Rough figures, taken from calculations and perturbed at random.

The electron barrier from the lower sheet into the upper for a vertical LaOBr/ZrSe3 heterostructure of monolayers, according to approximate r2SCAN+rVV10 with HSE06 band edges, is 2.7 eV.
Estimated conduction offset (film less substrate) for P21/c SrBiO3(10-1) on P42/mnm GeO2(110) (approximate r2SCAN+rVV10 with HSE06 band edges): about -0.95 eV.
Going by approximate HSE06, the transition level above valence band (0/-1) for Mg on Si's site next to a vacancy of Si in 4H-SiC (P63mc) (remark: Mg_Si–v_Si(0) can rearrange into a lower defect; Mg_Si–v_Si(-1) can rearrange into a lower defect; the host may rearrange around Mg_Si–v_Si(-1); Mg_Si–v_Si can rearrange into a lower defect) should be 0.98 eV.
Here the top of the highest hop in which the guest moves for vacancy-mediated N diffusion on the O sublattice in polar orthorhombic hafnium dioxide (Pca21, q=+1) is given by approximate r²SCAN as 1.34 eV.
The table lists the approximate HSE06 partition energy (inside In0.25Ga0.75As less inside GaAs) for Ge incorporated on Ga or In sites at the In0.25Ga0.75As/GaAs(001) heterojunction interface (areal density 1.56 × 10¹⁴ cm⁻²) as 0.02 eV.
Going by approximate r2SCAN+rVV10 with HSE06 band edges, the valence offset (film less substrate) for MgTi2O5(110) deposited on Ca3Ti2O7(110) should be about 0.51 eV.
The approximate r²SCAN number for the segregation energy (from the interior of Si) of Ge_Si at the GaP/Si(001) heterointerface (areal density 1.69 × 10¹⁴ cm⁻²) is -0.04 eV.
Evaluating the metastable transition level above valence band (0/-1) for F on O's site next to a vacancy of Hf in HfSiO4 (I41/amd) with approximate r²SCAN gives 1.26 eV.
For the segregation energy (from the interior of GaAs) of Bi in place of As at the interface of Al0.5Ga0.5As on GaAs(001) (1.56×10¹⁴ per cm²), approximate HSE06 yields 0.1 eV.
Note on ZnSe(001) covered by TaSn2 (remark: this method failed its lab check): hole barrier with approximate r2SCAN with HSE06 band edges is 1.03 eV.
For the interface of In0.125Al0.25Ga0.625Sb with GaSb, (001) orientation, at the in-plane lattice constant of InAs, the hole barrier from the first layer into the second at the approximate HSE06 with spin–orbit coupling level of theory is about -0.06 eV.
The approximate HSE06 functional places the transition level above valence band (+2/+1) for a complex of Lu substituting for Hf and Sc substituting for Hf in monoclinic hafnium dioxide (remark: the host may rearrange around Lu_Hf–Sc_Hf(+2); the host may rearrange around Lu_Hf–Sc_Hf(+1)) at 0.66 eV.
This section concerns InN(10-10) deposited on LiOH(001), whose conduction offset (film less substrate) in approximate r2SCAN+rVV10 with HSE06 band edges is -2.9 eV.
In this work, the segregation energy at the deepest site for Rh in Al at 900 K at the approximate r²SCAN level is about -0.6 eV.
The segregation energy per defect that approximate r2SCAN (Ansatz, on a learned potential's structure, coarse mesh) assigns to a Σ11(332) grain boundary in Mo with O for its roomy atom and S for its tight atom is about -1.77 eV.
